Estimates for ideal, clean interfaces

| formula | method | remark | W_sep [J/m²] |
|---|---|---|---|
| NbB₂ (0001) [P6/mmm]/SiS₂ (100) [Ibam] | estimated r2SCAN+rVV10 | this method failed a lab check: work of separation | 2.19 |
| AlInAs₂ (001) [P4̄m2] [zincblende (100)]/ZnSnAs₂ (100) [I4̄2d] | estimated r2SCAN+rVV10 | - | 1.99 |
| Sr (111) coating on Si-terminated W5Si3-type W₅Si₃ (110) | estimated r2SCAN+rVV10 | this method has passed no lab check, and failed one on pairs that react | 1.85 |
| RbTmO₂ (0001) [R3̄m]/K₃Bi (0001) [P6₃/mmc] | estimated r2SCAN+rVV10 | - | 0.63 |
| Mo₂GaC (0001) [P6₃/mmc]/Ta₂Si (101) [I4/mcm] | estimated r2SCAN+rVV10 | - | 4.88 |
| Pm-3m Ni3Si(100) on C2/m Nb2Se(001) | estimated r2SCAN+rVV10 | - | 2.66 |
| I4/mmm SrGa4(101) on I41/amd YSi2(001) | estimated r2SCAN+rVV10 | - | 1.68 |
| La (0001) [P6₃/mmc]/LaPt₂ (111) [Fd3̄m] | estimated r2SCAN+rVV10 | - | 2.64 |
| SrSn (001) [Cmcm]/SrZnO₂ (101) [Pnma] | estimated r2SCAN+rVV10 | this method failed a lab check: work of separation | 1.1 |
| AcOCl (001) [P4/nmm]/GeO₂ (100) [P4₂/mnm] | estimated r2SCAN+rVV10 | - | 0.91 |
| I4/mcm W2B(001) on Cmcm ScGe(010) | estimated r2SCAN+rVV10 | - | 4.29 |
| ScAl₃ (110) [Pm3̄m]/TaN (101̄0) [P6̄m2] | estimated r2SCAN+rVV10 | - | 2.57 |
| P63/mmc Ru(0001) on R-3m RbLuSe2(0001) | estimated r2SCAN+rVV10 | this method failed a lab check: work of separation | 0.45 |
| Pnma Co2Si(100) on I-42d CuGaTe2(110) | estimated r2SCAN+rVV10 | this method failed a lab check: work of separation | 2.32 |
| I4/mcm Fe2B(211) on I-42d ZnGeP2(110) | estimated r2SCAN+rVV10 | this method failed a lab check: work of separation | 2.41 |
| YSi₂ (112̄0) [P6/mmm]/SiO₂ (001) [I4̄2d] | estimated r2SCAN+rVV10 | this method failed a lab check: work of separation | 1.59 |